At the ML-r2SCAN+rVV10 level, TlCl(100)/hexagonal MoTe2(0001) (remark: this method failed a lab check) shows a work of interfacial separation of 0.2 J m-2.